These calculated values have been blurred a little, so none is exact

We ran approximate HSE06 on the first-neighbour pair formed by Ga substituting for Si and the Li interstitial in silicon and found that its binding energy for E_F pinned at mid-gap is 0.12 eV.

When the W_Hf-Y_Zr complex in HfZrO4 [Pc] (an ordered alloy) is calculated with approximate HSE06, the association energy for W_Hf(+1) + Y_Zr(-1) → W_Hf–Y_Zr(0) is 0.2 eV.

We ran approximate r2SCAN on the 0 state of Ar on interstitial sites in bixbyite In2O3 and found that its rate-limiting migration barrier (in all three dimensions) is 2.48 eV.

We ran approximate HSE06 on a complex of Cl substituting for O and one H atom in an interstitial position at nearest-neighbour separation in beta-Ga2O3 [C2/m] and found that its position of the +2/0 level above the VBM is 3.83 eV.

When the Mg_Al-Si_Al complex in wurtzite AlN is calculated with approximate HSE06, the ε(+1/0) referenced to the valence band edge is -0.05 eV.

When N substituting for O immediately neighbouring Al occupying one Zn site in wurtzite ZnO [P63mc] is calculated with approximate HSE06, the reaction energy gain for Al_Zn(+1) + N_O(-1) → Al_Zn–N_O(0) is 0.43 eV.

When Sn interstitial in charge state +4 in θ-Al2O3 is calculated with approximate r2SCAN (remark: r2SCAN's barrier changed by +0.51 eV from the smaller supercell to the larger, so it may not be converged in the cell's size; In r2SCAN a form with the displaced host atom further from the guest, or the host further rearranged, lies up to 0.4 eV below the lowest compact form; The r2SCAN search in 100 sites also met a path whose top is at only about 1.6 eV), the long-range migration barrier (along [0 0 1]) is 2.61 eV.

We ran approximate HSE06 on the nearest-neighbour configuration of the La_Hf substitutional defect and substitutional Al on the Hf site in ferroelectric orthorhombic HfO2 (remark: the host may rearrange around Al_Hf–La_Hf(0)) and found that its binding energy (positive if they attract) (Al_Hf(0) + La_Hf(0) → Al_Hf–La_Hf(0)) is 1.04 eV.

When a C_O substitution next to magnesium on the silicon site in low quartz (SiO2) is calculated with approximate HSE06 (remark: C_O–Mg_Si(+2) has rearranged away from the named sites; C_O–Mg_Si(+2) may not be converged; C_O–Mg_Si(+1) may not be converged), the transition level for +2/+1 relative to the VBM is 3.39 eV.

We ran approximate HSE06 on one Mo atom in place of a host W atom and a vacancy on the W sublattice side by side in bulk 2H-WS2 and found that its transition level above valence band (0/-1) is -0.04 eV.

When interstitial C and interstitial O side by side in 4H-SiC is calculated with approximate HSE06, the transition level below conduction band (+1/0) is 1.3 eV.

When a vacant nitrogen site beside manganese substituting for gallium in wurtzite GaN [P63mc] is calculated with approximate HSE06, the (+2/+1) level measured from the valence band maximum is 0.2 eV.